Machine-learning estimates, not calculations

formula  functional  remark  work of separation [J/m^2]
cubic GaAs(111)B on a trigonal SrMg₂Sb₂(0001) substrate  ML-r2SCAN+rVV10  -  1.17
L10 NbIr(101) on a zircon-type ZrSiO₄(110) substrate  ML-r2SCAN+rVV10  this method failed a lab check: work of separation  1.78
fluorite-type NiSi₂(110) on a C49 ZrSi₂(021) substrate  ML-r2SCAN+rVV10  -  2.13
fcc Ag(100) on a hexagonal NbSi₂(0001) substrate  ML-r2SCAN+rVV10  -  2.29
Pm-3m ScPt(111) on Pm-3m ThRh3(100)  ML-r2SCAN+rVV10  -  4.2
hexagonal Hf₅Ge₃(101̄0) on an orthorhombic Ir₂Si(001) substrate  ML-r2SCAN+rVV10  -  4.84
Pnma CsPbBr3(010) on P4/nmm AgLaOS(001)  ML-r2SCAN+rVV10  -  0.8
F-43m BeS(111)B on R-3m GaGeTe(0001)  ML-r2SCAN+rVV10  -  0.23
orthorhombic MgTi₂O₅(001) on a trigonal Nd₂O₂Se(0001) substrate  ML-r2SCAN+rVV10  -  1.44
Sr(001)–NbSi₂(0001) (C40 type) interface  ML-r2SCAN+rVV10  this method has passed no lab check, and failed one on pairs that react  1.76
antiperovskite Sr₃BiN(110) on a rhombohedral KPrS₂(101̄4) substrate  ML-r2SCAN+rVV10  -  0.65
hexagonal Sc₅Ge₃(101̄0) on a cubic Ir(100) substrate  ML-r2SCAN+rVV10  -  5.16
cubic PbS(110) on a cubic PbSe(110) substrate  ML-r2SCAN+rVV10  -  1
CsCl-type YbIn(100) on an orthorhombic Cu₂SnTe₃(101) substrate  ML-r2SCAN+rVV10  -  1.5
orthorhombic Cr₃C₂(001) on a hexagonal MnSb(101̄0) substrate  ML-r2SCAN+rVV10  -  2.74
trigonal CaZn₂As₂(101̄1) on a trigonal BaMg₂As₂(0001) substrate  ML-r2SCAN+rVV10  -  0.87
Pm-3m Ca3PN(100) on Fm-3m RbH(100)  ML-r2SCAN+rVV10  -  0.51
C15 HfMo₂(111) on a hexagonal GaN(101̄0) substrate  ML-r2SCAN+rVV10  this method failed a lab check: work of separation  3.36
Au(111)–HfO₂(101) (tetragonal zirconia structure) interface  ML-r2SCAN+rVV10  this method failed a lab check: a work of adhesion's change between two substrates  0.71
cubic YIr₂(111) on a 1T-PtTe₂(0001) substrate  ML-r2SCAN+rVV10  -  2.14
cubic RbCaF₃(100) on a SiC(110) (F4̄3m) substrate  ML-r2SCAN+rVV10  -  1.46
P63/m Si3N4(10-10) on P42/mnm ZnF2(100)  ML-r2SCAN+rVV10  -  1.62
tetragonal Sn(100) on an ε-GaSe(0001) substrate  ML-r2SCAN+rVV10  this method failed a lab check: work of separation  0.31
α-MoB(001) on a L12 ScRh₃(110) substrate  ML-r2SCAN+rVV10  -  4.76